Calculated results with some random noise added

Within approximate HSE06, the nearest-neighbour configuration of C at a site normally held by O and Hf occupying one Al site in α-Al2O3 (remark: C_O–Hf_Al(+5) may not be converged; C_O–Hf_Al(+4) may not be converged; the host may rearrange around C_O–Hf_Al(+4); the host may rearrange around C_O–Hf_Al(+5)) is found to have a transition level above valence band (+5/+4) of 0.46 eV.